compound & space group & system & method & remark & result \\
\hline
Bi2 Ge1 Mo5(102) & I4/mcm & - & ML-r2SCAN & - & surface energy per unit area 1.05 J/m² \\
largely disordered GaRe/a-ZrO$_{2}$ interface, with 4.5 interfacial O atoms per nm² & - & - & ML-r2SCAN & a learned potential made the glass & rigid work of separation 2.54 J/m² \\
Rh(001)/B-terminated VB$_{2}$(0001) interface & - & - & ML-r2SCAN+rVV10 & this method failed a lab check & reversible work per unit area to separate the interface into two free surfaces 5.20 J/m² \\
K3TaTe2S2 & Fmm2 & - & ML-r2SCAN+rVV10 & - & conduction-band effective mass 0.99 m₀ \\
Ag3 Mn5 Se1(10$\bar{1}$2) & P6$_{3}$/mcm & - & ML-r2SCAN & - & workfunction 4.00 eV \\
Mg1 Nb1 O3(10$\bar{1}$1) & R$\bar{3}$c & - & ML-r2SCAN & - & surface energy per unit area 1.21 J/m² \\
Mo1 O1 Se1 & P6$_{3}$mc & substitutional Cl on the O site ($\mathrm{Cl_{O}}$) & ML-r2SCAN+rVV10 with HSE06 band edges & further charges may be stable & donor level (+/0) above E$_{v}$ 1.05 eV \\
Ge2 Mg1 O8 Sr3(10$\bar{1}$2) & P$\bar{3}$m1 & - & ML-r2SCAN & - & surface energy per unit area 1.03 J/m² \\